| formula | symmetry | case | functional | ionization potential [eV] |
|---|---|---|---|---|
| Cs2CaSnI6(100) slab | P2_1/c, no. 14 | from the bulk band edges | ML-r2SCAN+rVV10 | 5.7 |